{"compound": "Pd(100)/BeS(111)B", "method": "ML-r2SCAN+rVV10 with HSE06 band edges", "remark": "this method failed a lab check", "Schottky barrier height for holes [eV]": 1.9}